1. Ca₂LaAl₃MoSi₂O₁₄ (#5): ML-HSE06 (remark: without LO-TO splitting) highest optical phonon frequency at Γ 1034 1/cm
2. Al₂V₁₂B₁₈Mo (#87): ML-r²SCAN ΔE_f -0.77 eV atom⁻¹
3. Au₄P₆N₁₂S (#217), neutral vacancy on the N sublattice, N-rich growth conditions: ML-r²SCAN formation energy E_f 1.67 eV
4. monolayer ZrS2 on NbC(100): ML-r²SCAN+rVV10 with HSE06 band edges (remark: this method failed a lab check) Schottky barrier to the conduction band 0.31 eV
5. amorphous SiO2/HfO2 with an oxide layer of 75% Gd and 25% Lu: ML-r²SCAN (remark: a learned potential made the glass; this method failed a lab check; the HfO2 is largely crystalline) threshold voltage shift -0.395 V
6. manganese fluorosilicate (MnSiF₆) (#71): ML-r²SCAN+U hole effective mass 12.7 m0
7. GaAsSb (43.75% Sb)/Al₀.₂₅Ga₀.₇₅As₀.₄₃₇₅Sb₀.₅₆₂₅ heterojunction on GaSb(110): ML-HSE06+SOC (remark: this method failed a lab check) conduction band discontinuity ΔE_c (positive if higher in Al₀.₂₅Ga₀.₇₅As₀.₄₃₇₅Sb₀.₅₆₂₅) 0.35 eV
8. Co₂Si/c-BN(001) interface: ML-r²SCAN with HSE06 band edges (remark: this method failed a lab check) Schottky barrier to the conduction band 3.47 eV